Estimated by a model fitted to DFT

At the surrogate r2SCAN+rVV10 level, LaOBr(001) deposited on rhombohedral InSe(0001) shows a work of separation W_sep of 0.2 J/m^2.
At the surrogate r2SCAN+rVV10 level, Pm-3m PrHg(111) on P63/mcm Nb5N6(0001) shows a work of separation W_sep of 3 J/m^2.
At the surrogate r2SCAN+rVV10 level, TaS₂(0001) deposited on rhombohedral InSe(0001) (remark: this method failed a lab check: work of separation) shows a work of separation W_sep of 0.3 J/m^2.
At the surrogate r2SCAN+rVV10 level, Pa-3 CuS2(100) on Fd-3m Pd13Te3(100) shows a work of separation W_sep of 1.6 J/m^2.
According to surrogate r2SCAN+rVV10, P213 CoSi(110) on P4/mmm MnIr(110) has a work of separation W_sep of 4 J/m^2.
At the surrogate r2SCAN+rVV10 level, ScB₁₂(111) deposited on Ta₅N₆(0001) shows a work of separation W_sep of 4.1 J/m^2.
According to surrogate r2SCAN+rVV10, Si₃Ge(110) [diamond structure (100)] deposited on NaHoS₂(10-14) has a work of separation W_sep of 1 J/m^2.
At the surrogate r2SCAN+rVV10 level, YB₂(11-20) deposited on Bi₂In₄S₉(001) (remark: this method failed a lab check: work of separation) shows a work of separation W_sep of 2.5 J/m^2.
According to surrogate r2SCAN+rVV10, W₂C(010) deposited on BaCO₃(100) (remark: this method failed a lab check: work of separation) has a work of separation W_sep of 1.2 J/m^2.
At the surrogate r2SCAN+rVV10 level, ZrSi(010) deposited on CuS(0001) shows a work of separation W_sep of 1.6 J/m^2.
At the surrogate r2SCAN+rVV10 level, V₂C(010) deposited on TaB₂(10-11) shows a work of separation W_sep of 4 J/m^2.
According to surrogate r2SCAN+rVV10, PrHg(110) deposited on ScPt(110) has a work of separation W_sep of 2 J/m^2.
At the surrogate r2SCAN+rVV10 level, SiGe(110) deposited on Ca₃GeO(121) shows a work of separation W_sep of 1.6 J/m^2.
According to surrogate r2SCAN+rVV10, CoAl(110) deposited on NaTaO₃(120) (orthorhombic perovskite structure) (remark: this method failed a lab check: a work of adhesion's change between two substrates) has a work of separation W_sep of 0.9 J/m^2.
At the surrogate r2SCAN+rVV10 level, Si(111) deposited on Cs₂HgO₂(101) shows a work of separation W_sep of 0.4 J/m^2.
At the surrogate r2SCAN+rVV10 level, NbAs₂(10-1) deposited on AgInSe₂(101) (remark: this method failed a lab check: work of separation) shows a work of separation W_sep of 0.6 J/m^2.
At the surrogate r2SCAN+rVV10 level, Na₃PaF₈(110) deposited on Cu₂HgGeS₄(110) shows a work of separation W_sep of 0.6 J/m^2.
According to surrogate r2SCAN+rVV10, Ni₂Si(100) deposited on Ta₂Te₃(20-1) has a work of separation W_sep of 1.6 J/m^2.
According to surrogate r2SCAN+rVV10, Sn(100) deposited on VH₂(110) has a work of separation W_sep of 1.5 J/m^2.
At the surrogate r2SCAN+rVV10 level, TiSi₂(010) [Cmcm] deposited on NaLuS₂(10-14) (remark: this method failed a lab check: work of separation) shows a work of separation W_sep of 1.1 J/m^2.
According to surrogate r2SCAN+rVV10, GeSb₂Te₄(0001) deposited on Ba₃P₂O₈(0001) has a work of separation W_sep of 0.2 J/m^2.
At the surrogate r2SCAN+rVV10 level, Nb₃Au(110) deposited on SrSn₂As₂(0001) shows a work of separation W_sep of 2.3 J/m^2.
According to surrogate r2SCAN+rVV10, Cs₂TeCl₆(110) deposited on rhombohedral GeTe(11-20) has a work of separation W_sep of 0.2 J/m^2.
According to surrogate r2SCAN+rVV10, InBi(001) deposited on Pt₃Si(11-1) has a work of separation W_sep of 1.4 J/m^2.